At the ML-r2SCAN meta-GGA level, Tb3InMgS7 [P63] shows a hole effective mass mp* of 1.21 m₀.
According to ML-HSE06 with spin-orbit coupling where it matters, averaged at 300 K, over all directions, AgZnBeGaTe4 [I-4] has an avg. mh* at the HSE06 level of 0.42 m₀.
At the ML-r2SCAN meta-GGA level, silver sulfite [P21/c] shows a hole effective mass mp* of 2.38 m₀.
According to ML-r2SCAN+U, Sr7Mn4O15 [P21/c] has a hole effective mass mp* of 22.1 m₀.
At the ML-r2SCAN meta-GGA level, BaVO3Br [Pnma] shows a hole effective mass mp* of 2.71 m₀.
According to ML-r2SCAN+rVV10, Si28H18Cl6 [P-1] has a hole effective mass mp* of 1.27 m₀.
According to ML-r2SCAN+rVV10, C2H6CsNO4S2 [P21/c] has a hole effective mass mp* of 18.1 m₀.
At the ML-r2SCAN meta-GGA level, Mn2IrSe4 [P4122] shows a hole effective mass mp* of 1.90 m₀.
According to ML-r2SCAN+rVV10, C10H8ClN [Pca21] has a hole effective mass mp* of 6.9 m₀.
According to ML-r2SCAN meta-GGA, Cs2MgAgF8 [P-1] has a hole effective mass mp* of 15.4 m₀.
According to ML-r2SCAN+rVV10, Ca6Te19Mo6Pb3 [P4/nmm] has a hole effective mass mp* of 0.91 m₀.
At the ML-r2SCAN meta-GGA level, SrTcO4Cl [Pmn21] shows a hole effective mass mp* of 6.8 m₀.
According to ML-r2SCAN meta-GGA, Ba2Mg2GeN4 [P-1] has a hole effective mass mp* of 1.76 m₀.
According to ML-r2SCAN meta-GGA, Ti2Au2GaSb [P-43m] has a hole effective mass mp* of 1.82 m₀.
According to ML-r2SCAN meta-GGA, Ba6Y2Al4O15 [P2/c] has a hole effective mass mp* of 7.1 m₀.
At the ML-r2SCAN+U level, Mn4Nb2O9 [Cc] shows a hole effective mass mp* of 10.5 m₀.
At the ML-r2SCAN+rVV10 level, KRbGeOS2 [C2/m] shows a hole effective mass mp* of 3.22 m₀.
According to ML-r2SCAN meta-GGA, ScAlSiO5 [Pbca] has a hole effective mass mp* of 4.5 m₀.
At the ML-r2SCAN+rVV10 level, BaScAlSe4 [Pmn21] shows a hole effective mass mp* of 0.85 m₀.
At the ML-r2SCAN meta-GGA level, Ca3Ir(CN)3 [P63/m] shows a hole effective mass mp* of 2.88 m₀.
According to ML-r2SCAN+rVV10, Co2Sn3S3 [R-3] has a hole effective mass mp* of 0.275 m₀.
According to ML-r2SCAN+rVV10, C8H12S2 [Cmce] has a hole effective mass mp* of 2.68 m₀.
According to ML-r2SCAN+rVV10, LiTl2HgCl5 [Cmc21] has a hole effective mass mp* of 1.50 m₀.
According to ML-r2SCAN, without spin-orbit coupling, averaged at 300 K, over all directions, InHf3N5 [F-43m] has an average hole effective mass of 0.91 m₀.
According to ML-r2SCAN+U+rVV10, SrCu2Cl6 [P-31m] has a hole effective mass mp* of 9.2 m₀.
At the ML-r2SCAN meta-GGA level, Li2HgSiO4 [I-42m] shows a hole effective mass mp* of 1.99 m₀.
At the ML-r2SCAN meta-GGA level, KNaOsO4 [I-4] shows a hole effective mass mp* of 22.0 m₀.
At the ML-r2SCAN meta-GGA level, Mn2ZnO3 [Immm] shows a hole effective mass mp* of 1.56 m₀.
At the ML-r2SCAN+rVV10 level, C12H8GaIN4 [P-1] shows a hole effective mass mp* of 5.0 m₀.
At the ML-r2SCAN, averaged at 300 K, over all directions level, Ga3AsO6 [R3m] shows an average hole effective mass of 4.5 m₀.
According to ML-r2SCAN+rVV10, NaW2SbO8 [P-1] has a hole effective mass mp* of 3.3 m₀.
According to ML-r2SCAN+rVV10, NaSrPCl6 [P312] has a hole effective mass mp* of 5.7 m₀.